## Ca7In18K9Sn6 [P4/mmm]
ML-r2SCAN meta-GGA results
estimated band gap: 0.00 eV

## MoTe [P63/m]
ML-r2SCAN meta-GGA results
estimated band gap: 0.00 eV